Compound & Symmetry & System & Method & Remark & Result \\
\hline
a-Zr0.55Nb0.31La0.14O2.085 & - & - & ML-r²SCAN+rVV10 & a learned potential made the glass & energy of formation ΔEf -3.43 eV atom⁻¹ \\
Ag(110)–monolayer SnSe interface & - & - & ML-r²SCAN+rVV10 with HSE06 band edges & this method failed a lab check & electron barrier height 0.58 eV \\
silver mercury sulfide (Ag7HgS) & No. 129 & - & ML-DFT-r2SCAN & - & electron-phonon resistivity at 300 K 10.8 μΩ-cm \\
In14GaBi intermetallic & No. 123 & - & ML-DFT-PBEsol & - & formation energy from the elements 0.03 eV atom⁻¹ \\
stack with a mixed oxide of aluminum (75%) and tin (25%) between amorphous SiO2 and amorphous HfO2 & - & - & ML-DFT-r2SCAN & a learned potential made the glass; this method failed a lab check; the HfO2 is largely crystalline & ΔVt 0.088 V \\
InVO4 & Cmcm & V on In's site & ML-DFT-HSE06 & further charges may be stable & (0/1+) charge transition level above the VBM 2.25 eV \\
Hf3Ni7 intermetallic & No. 2 & (1 1 -1) facet & ML-DFT-r2SCAN & - & work function Φ 4.15 eV \\
Ti3SbTe3 (1 0 0) surface & No. 11 & - & ML-DFT-r2SCAN & - & work function Φ 4.60 eV \\
NaMgBO3 & No. 194 & - & ML-DFT-r2SCAN & - & shear modulus μ 52 GPa \\
amorphous Si87Sc13 oxynitride with 22% N & - & - & ML-DFT-HSE06 & a learned potential made the glass & predicted gap with tail states 4.54 eV \\
Tb5Te19P12 & No. 189 & neutral V_{P} center, P-rich & ML-DFT-r2SCAN & - & defect formation energy -0.09 eV \\
2L-Ge2TlSe3 & - & - & ML-r²SCAN+rVV10 & this method failed a lab check & work of separation 0.362 J m⁻² \\
NaMoSeS & No. 145 & - & ML-DFT-HSE06 & - & predicted E_gap 1.55 eV \\
lanthanum aluminum selenide (LaAlSe3) & No. 62 & - & ML-r²SCAN+rVV10 & - & shear modulus μ 38.0 GPa \\
barium yttrium aluminum oxide (Ba6Y2Al4O15) & No. 5 & at 300 kelvin & ML-DFT-r2SCAN & - & κ_lat without phonon-isotope scattering 1.25 W/mK \\
a-As27Se54Si19 & - & - & an ML model of a learned potential & - & density 3.56 g/cc \\